According to ML-r2SCAN+rVV10 with HSE06 band edges, monolayer PdS2 on TiTe2 (remark: this method failed a lab check) has an electron barrier height of 0.97 eV. At the ML-DD-RSH-CAM level, a missing Au atom in SnAuPt<sub>4</sub>Y<sub>5</sub>Sb<sub>4</sub> (space group I-4, No. 82) (remark: further charges may be stable) shows a (+/0) donor level above the valence band of 0.07 eV.